Calculated results with some random noise added

BN (F-43m), Co migration by the interstitial mechanism, zinc-blende, charge 0, unpaired electrons: 1; approximate r2SCAN meta-GGA; three-dimensional migration energy 0.72 eV
Mo (#229), migration of the Ta_Mo–V_Mo pair, bcc; approximate r2SCAN meta-GGA; three-dimensional migration energy 1.45 eV
WSe2 (#194), Hf_i migration, bulk 2H, q=+2, unpaired electrons: 2; approximate r2SCAN meta-GGA (remark: r2SCAN's barrier changed by -0.15 eV from the smaller supercell to the larger, so it may not be converged in the cell's size); migration barrier in the (0 0 1) plane 0.87 eV
SnO2 (#136), Ag_i migration, rutile, q=+2, unpaired electrons: 1; approximate HSE06 hybrid DFT; ΔEm ([0 0 1] direction) 0.23 eV
ZrO2 (#14), migration of the Ga_Zr–V_Zr pair, monoclinic, q=-5; approximate r2SCAN meta-GGA (remark: The guest and the vacancy have formal charges of one sign, so they may repel, and be kept together only by the definition); ΔEm ([0 1 0] direction) 2.67 eV
La2O3 (#164), B_i migration, hexagonal, q=+3; approximate r2SCAN meta-GGA (remark: The lowest form's or the saddle's largest moves, in the smaller cell and then in HSE06, add up to over 0.8 Å, so HSE06's value is less sure); migration barrier in the (0 0 1) plane 0.97 eV
AlN (#186), C_i migration, wurtzite, q=-2; approximate r2SCAN meta-GGA (remark: In r2SCAN a form with the displaced host atom further from the guest, or the host further rearranged, lies up to 0.1 eV below the lowest compact form); three-dimensional migration energy 1.79 eV
BAs (#216), Mn_i migration, zinc-blende, q=+1, unpaired electrons: 4; approximate r2SCAN meta-GGA; three-dimensional migration energy 1.39 eV